Machine-learning estimates, not calculations

formula, method, remark, work of separation [J/m²]
ZrTe3(001) deposited on PrHg(100), estimated r2SCAN+rVV10, -, 1.85
Te2SO7(010) deposited on cubic GaN(100), estimated r2SCAN+rVV10, -, 0.72
MnAs(10-10) deposited on cubic PbTiO3(110), estimated r2SCAN+rVV10, this method failed a lab check: work of separation, 0.8
V2C(110) deposited on InTaO4(010), estimated r2SCAN+rVV10, this method failed a lab check: work of separation, 3.1
LaCd(100) deposited on HfRu(111), estimated r2SCAN+rVV10, -, 3.8
BaSnO3(100) deposited on IrP3(100), estimated r2SCAN+rVV10, -, 1.43
Im-3m V(100) on C2/m Zn2V2O7(110), estimated r2SCAN+rVV10, this method failed a lab check: work of separation, 3
Mg(10-10) deposited on BiAlO3(11-20), estimated r2SCAN+rVV10, this method failed a lab check: work of separation, 2.62
Pm-3m ThRh3(110) on P42/mnm V8N(110), estimated r2SCAN+rVV10, -, 5.86
F-43m GaAs(110) on Pnma SrSnO3(001), estimated r2SCAN+rVV10, -, 1.47
Pm-3m FeCo(110) on Fd-3m HfMo2(110), estimated r2SCAN+rVV10, -, 4.44
FeAl3Si2(100) deposited on PbSe(100), estimated r2SCAN+rVV10, this method failed a lab check: work of separation, 0.8
Pnnm NiSb2(010) on P63/mmc Nb2GaC(0001), estimated r2SCAN+rVV10, -, 2.83
AuSn4(110) deposited on SrMg2Sb2(10-11), estimated r2SCAN+rVV10, this method failed a lab check: work of separation, 0.7
NiSb(10-11) deposited on CdSnAs2(100), estimated r2SCAN+rVV10, this method failed a lab check: work of separation, 1.36
P-62m TaN(11-20) on P6/mmm TaB2(10-11), estimated r2SCAN+rVV10, -, 2.1
TbAs(100) deposited on ThNi2(0001), estimated r2SCAN+rVV10, -, 2.51
Pnma Ni2Si(100) on I4/mmm Sr3Ti2O7(001), estimated r2SCAN+rVV10, this method failed a lab check: work of separation, 1.24
R32 Ni3Se2(10-11) on Pnnm In4Se3(010), estimated r2SCAN+rVV10, this method failed a lab check: work of separation, 0.54
CaGa4O7(110) deposited on RuP2(010), estimated r2SCAN+rVV10, -, 1.79
Pm-3m LaCd(100) on P21/c Pt5Se4(001), estimated r2SCAN+rVV10, -, 3
I41/amd TiO2(112) on Pm-3m CsPbBr3(100), estimated r2SCAN+rVV10, -, 0.37
CuAu(001) deposited on V3B2(100), estimated r2SCAN+rVV10, -, 4.57
CoSn2(100) deposited on Zr3Te(101), estimated r2SCAN+rVV10, -, 2.44
SrP(10-10) deposited on Ge(100), estimated r2SCAN+rVV10, -, 1.6
Ga(111) deposited on Nb2C(011), estimated r2SCAN+rVV10, -, 2.82
Fm-3m NiSi2(111) on Cmcm SrSn(001), estimated r2SCAN+rVV10, -, 1.36
ScSb(100) deposited on HfRu(110), estimated r2SCAN+rVV10, -, 2.41
Fd-3m ZrW2(110) on F-43m CdTe(110), estimated r2SCAN+rVV10, this method failed a lab check: work of separation, 2.19
Pt(110) deposited on Bi2Sn2O7(110), estimated r2SCAN+rVV10, this method failed a lab check: work of separation, 1
NiS(02-21) deposited on AuSn4(010), estimated r2SCAN+rVV10, -, 0.87
TiAlN2(001) [rock salt (100)] deposited on SrAgP(10-12), estimated r2SCAN+rVV10, this method failed a lab check: work of separation, 1.35